Surrogate-model predictions for possibly hypothetical materials (not calculations):

Calculations on LaNi4PdGa2 (space group R-3m) with ML-r²SCAN yield a resistivity times mean free path along best axis of 11 ×10⁻¹⁶ Ω m². With ML-r²SCAN, we obtain for non-crystalline N₄₃Si₂₇B₂₂Nb₈ (remark: a learned potential made the glass) a mean bond length of 1.91 Å. With ML-r²SCAN, we obtain for Ni4Al6O13 (space group I-43m) a vibrational free energy (100 K) of 83 meV/atom. Calculations on Au3Ir4 (space group I4/mmm) with ML-r²SCAN yield an interband ε2 (5 eV) of 5.5. With ML-r2SCAN+U, we obtain for ordered NiSn₀.₈₇₅Si₀.₁₂₅B₂O₆ (space group R3̄) a density of 5.0 g/cm³. Calculations on Cd4GeSi3SbAs7 (space group P1) with ML-r2SCAN+rVV10 yield a Young's modulus of 81 GPa. With ML-r²SCAN, we obtain for CaInNbO₅ (space group C2/c) a r2SCAN gap without the coupling of 3.2 eV. With ML-r2SCAN shifted to the HSE06 gap, we obtain for lithium aluminium oxide (space group R3̄m) a predicted onset above band gap of 0.09 eV. Calculations on the Co(0001)/W5Si3-structured Mo₅Si₃(101) interface with ML-r2SCAN+rVV10 (remark: this method failed a lab check) yield a work of adhesion (at most twice the metal's surface energy) of 4.2 J/m². Calculations on HgNb₂O₆ (space group Pbcn) with ML-r²SCAN yield a density of 7.1 g/cm³. With ML-r2SCAN+rVV10 and r2SCAN, we obtain for Ca₃P₄ (space group Fdd2) a largest longitudinal e of 0.2 C/m². Calculations on SiMo₄Ir₅Rh (space group P6̄m2) with ML-r²SCAN yield an elastic constant (C33) of 560 GPa. Calculations on stannous orthophosphate (space group P3) with ML-r2SCANh yield a predicted least direct gap of 4.4 eV. With ML-r²SCAN, we obtain for Mg₃NiTe₂P₉S₁₈ (space group P6₃/mcm) a hydrostatic bulk modulus of 20 GPa. Calculations on EuAu2(SeO4)4 (space group Cm) with ML-r²SCAN yield a predicted band gap with spin-orbit coupling of 0.1 eV. Calculations on GeMoO₄ (space group C2/m) with ML-r2SCAN+U+rVV10 yield a predicted least direct gap of 1.2 eV.